Estimated by a model fitted to DFT

| Crystal | Symmetry | Case | Functional | Remark | Result |
|---|---|---|---|---|---|
| beta-Ga2O3 | C2/m | N on O's site next to interstitial O | surrogate HSE06 | shallow levels aren't counted | acceptor ionization energy (0/−1) 2.54 eV |
| zircon-type ZrSiO₄ | - | Li–Be defect pair (Liᵢ–Be_Zr) | surrogate HSE06 | shallow levels aren't counted | acceptor ionization energy (0/−1) 0.92 eV |
| hafnium(IV) oxide | Pca2₁ | N–F defect pair (Nᵢ–F_O) | ML-estimated HSE06 | shallow levels aren't counted | (+2/0) defect level above the top of the valence band 2.32 eV |
| 2H-tungsten(IV) sulfide | P6₃/mmc | Ni–Se defect pair (Niᵢ–Se_S) | ML-predicted HSE06 | shallow levels aren't counted | (+1/0) defect level above the top of the valence band 0.62 eV |